Task: estimate the ML-DFT-r2SCAN result for Zr3AlSi5 [Cmcm].
Answer: formation energy -0.64 eV/atom

Task: estimate the ML-r²SCAN+U result for CoTiTa2O8 [Cmmm] (remark: without LO-TO splitting).
Answer: highest optical phonon frequency at Γ 864 cm-1

Task: estimate the ML-DFT-PBEsol result for Ti5ON4 [R-3m].
Answer: resistivity ρ at 300 K 36.3 μΩ-cm

Task: estimate the ML-DFT-r2SCAN result for Ga3Cr3C [Fd-3m] (remark: without LO-TO splitting).
Answer: highest optical phonon frequency at Γ 636 cm-1

Task: estimate the ML-DFT-r2SCAN result for Y3Ti4Nb4BiPd2 [Cmmm].
Answer: free-carrier plasma frequency 2.67 eV

Task: estimate the ML-DFT-HSE06 result for amorphous Si28Te72 (remark: a learned potential made the glass).
Answer: estimated energy gap excluding band tails 1.74 eV

Task: estimate the ML-DFT-r2SCAN result for Al2Ge7C7N2 [Cmc21].
Answer: r2SCAN high-frequency relative permittivity 6.83

Task: estimate the ML-r²SCAN+rVV10 result for Fm-3m Ca(111) on I4/mmm WSi2(110) (remark: this method failed a lab check).
Answer: work per unit area to separate the interface into two free surfaces 2.23 J m⁻²

Task: estimate the ML-DFT-r2SCAN result for a dilute Pd impurity in iridium (Ir) [Fm-3m].
Answer: solution enthalpy referenced to the pure solute element 0.63 eV

Q: What does ML-r²SCAN+rVV10 with HSE06 band edges give for a tetragonal BaTiO3(210)/wurtz-stannite Cu2CdSiSe4(010) stack?
A: The valence band discontinuity ΔEv (positive if higher in BaTiO3) is -1.61 eV.

Q: What does ML-DFT-r2SCAN give for BiFe3 [I4/mmm]?
A: The orientation-averaged linear expansion coefficient α(300 K) is 17.2 10⁻⁶/K.

Q: What does ML-DFT-r2SCAN give for a (101)-oriented Sr7Y7PuIn7Pd3 surface [P4/nmm]?
A: The electron work function is 2.98 eV.

Q: What does ML-HSE06 with spin-orbit coupling where it matters, averaged at 300 K, over all directions give for AgCrO4 [Pnma] (carriers: holes)?
A: The ⟨mh*⟩ (HSE06) is 2.79 m0.

Task: estimate the ML-r²SCAN+rVV10 result for Si8H5BiO3 [P21/c].
Answer: effective mass of holes 0.99 m0

Task: estimate the ML-r²SCAN with HSE06 band edges result for the ScB12/InP(110) interface (remark: this method failed a lab check).
Answer: φBn 0.05 eV

Q: What does ML-DFT-r2SCAN give for ordered GeIn0.8Ga0.2 [P4/mmm]?
A: The free-carrier plasma frequency is 7.86 eV.